- Mo4ErAg5O16 (I41/a): ML-r2SCAN meta-GGA valence-band hole effective mass 8 m_0
- TaInBa4O8 (Cmcm): ML-HSE06 hybrid DFT estimated band-gap energy 5.0 eV
- GaSiO3 (P-31m): ML-r2SCAN meta-GGA ΔE_f -2.4 eV atom⁻¹
- As2O5 (P212121): ML-r2SCAN meta-GGA r2SCAN-calculated ε_inf 3.4
- Ga4SrO7 (Pmn21): ML-r2SCAN meta-GGA ε_s 13
- cubic Ta(100) on trigonal SrMg2N2(10-11): ML-r²SCAN+rVV10 with HSE06 band edges (remark: this method failed a lab check) n-SBH 0.4 eV
- NbZnLaBaO6 (P1), Nb/Zn site exchange, charge: 0: ML-r2SCAN meta-GGA ΔE for site exchange of a nearby atom pair 1.0 eV
- YPSe3 (C2/m): ML-r²SCAN and r²SCAN+rVV10 electronic dielectric constant 6.8
- β-AlGaO3/β-(Al0.75In0.25)2O3 heterostructure, pseudomorphic on β-Al0.75In0.5Ga0.75O3(010): an ML model of a dielectric-dependent hybrid with spin–orbit coupling (remark: this method failed a lab check) ΔE_v (β-AlGaO3 relative to β-Al1.5In0.5O3) 0.3 eV
- TePtAu (P-62m): ML-r2SCAN meta-GGA Drude plasma energy ħΩ_p 4.2 eV
- PaZn2Ge (Pmm2), (110) surface: ML-r2SCAN meta-GGA work function φ 4.0 eV
- glassy Zn0.88Bi0.12O1.06: ML-r2SCAN meta-GGA (remark: a learned potential made the glass) ε_s 14